# Estimates from a network trained on simulations (not first-principles results)

SrSb2O6(10-11) [P-31m] with a RhSi(111) [P2_13] overlayer by ML-r2SCAN+rVV10 with HSE06 band edges (remark: this method failed a lab check) => n-type Schottky barrier 0.86 eV
Al2 Ca7 Pd2 Zn2 [P6_3mc], (Pd_Zn + Zn_Pd) defect complex, charge: 0 by ML-r2SCAN => defect formation energy E_form of a closely spaced antisite pair 0.35 eV